Output of a DFT surrogate.

Within ML-r²SCAN, monoclinic Sr2Al3Sn4 (C2/m, No. 12) is found to have a reflectance at a wavelength of 550 nm of 61.3 %.

Within ML-r²SCAN, Fe4Co3Te8Rh3 (P63/mmc) is found to have a reflectance at a wavelength of 550 nm of 50.7 %.

Within ML-r²SCAN, orthorhombic LaRh2Bi3 (Pmc2_1, No. 26) is found to have a reflectance at a wavelength of 550 nm of 50.4 %.

cubic AgCuIn (F-43m, No. 216) was studied in ML-r²SCAN, where its reflectance at a wavelength of 550 nm equals 69.8 %.

Within ML-r²SCAN+rVV10, monoclinic BaPtAuBi2 (P2_1/m, No. 11) is found to have a reflectance at a wavelength of 550 nm of 47.2 %.

Au2Mn4Ho5 (P-1) was studied in ML-r²SCAN, where its reflectance at a wavelength of 550 nm equals 51.5 %.

Within ML-r²SCAN, cubic LaTi2Ge20 (Fd-3m, No. 227) is found to have a reflectance at a wavelength of 550 nm of 56.0 %.

SiWB (Fmmm) was studied in ML-r²SCAN, where its reflectance at a wavelength of 550 nm equals 43.9 %.

tetragonal V3Cr2Ir (P4/mmm, No. 123) was studied in ML-r²SCAN, where its reflectance at a wavelength of 550 nm equals 58.8 %.

LaAl2Ni2 (P-3m1) was studied in ML-r²SCAN, where its reflectance at a wavelength of 550 nm equals 49.8 %.

monoclinic Er3Ir7As4 (C2/m, No. 12) was studied in ML-r²SCAN, where its reflectance at a wavelength of 550 nm equals 48.7 %.

Within ML-r²SCAN, hexagonal ScHfPt4Ga2 (P-6m2, No. 187) is found to have a reflectance at a wavelength of 550 nm of 39.1 %.

Within ML-r²SCAN, monoclinic Rh3MnCo4 (Pm, No. 6) is found to have a reflectance at a wavelength of 550 nm of 64.1 %.

hexagonal YCu4Si (P6/mmm, No. 191) was studied in ML-r²SCAN, where its reflectance at a wavelength of 550 nm equals 56.6 %.

Within ML-r²SCAN, orthorhombic GaCoNiPd2Au (Imma, No. 74) is found to have a reflectance at a wavelength of 550 nm of 60.5 %.

Within ML-r²SCAN, tetragonal Y6Zn22PdRh3 (P4/mmm, No. 123) is found to have a reflectance at a wavelength of 550 nm of 59.4 %.

Within ML-r²SCAN, orthorhombic La3CuAg3 (Imm2, No. 44) is found to have a reflectance at a wavelength of 550 nm of 57.7 %.

cubic La3FeIn (Pm-3m, No. 221) was studied in ML-r²SCAN, where its reflectance at a wavelength of 550 nm equals 53.1 %.

Within ML-r²SCAN, orthorhombic ScNb6Sn6 (Cccm, No. 66) is found to have a reflectance at a wavelength of 550 nm of 48.6 %.

Ba8Ga16Ru15Rh5 (Fmmm) was studied in ML-r²SCAN, where its reflectance at a wavelength of 550 nm equals 47.9 %.

tetragonal AgNi2Se2 (I4/mmm, No. 139) was studied in ML-r²SCAN, where its reflectance at a wavelength of 550 nm equals 42.4 %.

Within ML-r²SCAN, Zr3SiAgSnS5 (Pnma) is found to have a reflectance at a wavelength of 550 nm of 39.9 %.

Within ML-r²SCAN, tetragonal Ba4Ag2O (I4/mmm, No. 139) is found to have a reflectance at a wavelength of 550 nm of 31.7 %.

Within ML-r²SCAN+rVV10, Al3Sn2Bi2 (Immm) is found to have a reflectance at a wavelength of 550 nm of 76.2 %.